Neither calculated nor measured, every value below is a machine-learned model's estimate of what the named method would find. Some random noise has been added.

ML-estimated HSE06 predicts the binding energy (cost of moving the two defects far apart, all species neutral) for an interstitial Mn atom captured by a vacant lattice site in Ge (Fd-3m) to be 3.25 eV.
Density functional theory with ML-estimated r2SCAN+rVV10 puts the work of separation (relaxed separated slabs minus the joined interface, per unit area, with the impurity on its preferred side) for the Ir(111)/tetragonal zirconia-type ZrO2(101) interface after the addition of an amount of H equivalent to 0.14 ML (remark: this method failed a lab check: a work of adhesion's change between two substrates) at 1.3 J/m².
Our ML-estimated HSE06 estimate of the interstitial binding energy (relative to the existing neutral cluster and a distant neutral interstitial, positive if bound) for the defect in Ge (Fd-3m) made by adding one F atom in an interstitial position to a complex of one vacancy and one Be on adjoining lattice sites is about 2.45 eV.
According to ML-estimated r2SCAN, the best-site segregation energy for interstitial vanadium sitting between the NbGe2 film and the Ge(110) surface (remark: an idealized interface) equals -2.54 eV.
ML-estimated HSE06 predicts the pair binding energy (neutral charge states, negative if unbound) for a single Te vacancy with N on the Te sublattice as its nearest neighbour in zinc-blende CdTe to be 1.6 eV.
The ML-estimated HSE06 functional places the incremental interstitial binding energy for Ge (Fd-3m) containing the B interstitial attached to the vacancy-dopant cluster S3V (remark: all defects neutral) at about 1.85 eV.
Here the segregation energy per dopant atom for interstitial Au at the Si(001) face beneath a layer of amorphous Y0.8Sr0.2O1.4 (remark: an idealized interface; a learned potential made the glass) is given by ML-estimated r2SCAN as -1.3 eV.
Estimated work of separation for Fe(110) bonded to TiN(001) (rock salt structure) with 3.7 O atoms per square nanometre in between (remark: this method has passed no lab check, and failed one on pairs that react) (ML-estimated r2SCAN+rVV10): 1.77 J/m2.
The ML-estimated HSE06 value of the defect-pair binding energy (all species neutral, positive for attraction) for Ta at an interstitial site immediately neighbouring C substituting for Si in SiGe, ordered as zinc blende (the real alloy is random) is 0.6 eV.
For a system consisting of a monovacancy with two Se and one In substituted in its first shell in Ge (remark: all defects neutral), the ML-estimated HSE06 total vacancy-dopant binding energy is 5.5 eV.
For a defect pair in C (Fd-3m) with one W atom in an interstitial position next to a single Zn atom replacing C (remark: all defects neutral), we find the ML-estimated HSE06 pair binding energy to be 6.3 eV.
